crystal; space group; theory; limiting efficiency of a 0.5-micrometre-thick solar cell based on the direct absorption spectrum [%]
MgIn2VF6; #225; ML-r2SCAN+U shifted to the HSE06 gap; 3
BaBiAgS3; #11; ML-r2SCAN shifted to the HSE06 gap with spin–orbit coupling; 21
GaBO3 (gallium borate); #167; ML-r2SCAN+U shifted to the HSE06 gap; 0
CaTa2F12; C2; ML-r2SCAN+rVV10 shifted to the HSE06 gap; 0
MnMgBr2; #160; ML-r2SCAN+rVV10 shifted to the HSE06 gap; 1
CsK3F6; #1; ML-r2SCAN shifted to the HSE06 gap; 0
Cs2SrV4O12; #123; ML-r2SCAN shifted to the HSE06 gap; 0
Au2U2O7; Fd-3m; ML-r2SCAN+U shifted to the HSE06 gap; 19
SrNiGe2O6; #15; ML-r2SCAN shifted to the HSE06 gap; 0
C9H15SO4; P-1; ML-r2SCAN+rVV10 shifted to the HSE06 gap; 0
Rb2LiSbS4; #121; ML-r2SCAN+rVV10 shifted to the HSE06 gap; 1
Cs2Y2ZnSe5; Pnma; ML-r2SCAN+rVV10 shifted to the HSE06 gap; 3
Ca2MnO3(AsO4); #8; ML-r2SCAN+U shifted to the HSE06 gap; 1
CdZrSe3; #9; ML-r2SCAN+rVV10 shifted to the HSE06 gap; 25
Rb2CaThO4; P2/m; ML-r2SCAN shifted to the HSE06 gap; 0
K2AgZn(SCN)5; #31; ML-r2SCAN shifted to the HSE06 gap; 0
LiZnCrH6; P-31c; ML-r2SCAN+U shifted to the HSE06 gap; 0
Mg5Sc9Zn4Cd4Ga3Se31; #4; ML-r2SCAN+rVV10 shifted to the HSE06 gap; 8
K2Mg(SeO3)2; #166; ML-r2SCAN shifted to the HSE06 gap; 0
Zn2HfGeO6; #146; ML-r2SCAN+rVV10 shifted to the HSE06 gap; 0
Sr3SbN; #221; ML-r2SCAN+rVV10 shifted to the HSE06 gap; 28
Fr2CsYCl6; #166; ML-r2SCAN+rVV10 shifted to the HSE06 gap; 0
CuHgF4; #2; ML-r2SCAN+U shifted to the HSE06 gap; 0
Cs2TiF6; Fm-3m; ML-r2SCAN shifted to the HSE06 gap; 0
Sr3Y4Ga2Te12; #66; ML-r2SCAN+rVV10 shifted to the HSE06 gap; 20
C16H19PO2; #4; ML-r2SCAN+rVV10 shifted to the HSE06 gap; 0
AgRbRuCl6; #149; ML-r2SCAN+rVV10 shifted to the HSE06 gap; 23
K2PaAlAgCl11; C2/c; ML-r2SCAN+rVV10 shifted to the HSE06 gap; 2
La3HfScTi3I4O12; #12; ML-r2SCAN+U shifted to the HSE06 gap; 9
K2Zn4Mn2Ga4O15; #44; ML-r2SCAN+U shifted to the HSE06 gap; 2
Rb2SrSiO4; #10; ML-r2SCAN shifted to the HSE06 gap; 0
GdTaO3; Amm2; ML-r2SCAN shifted to the HSE06 gap; 17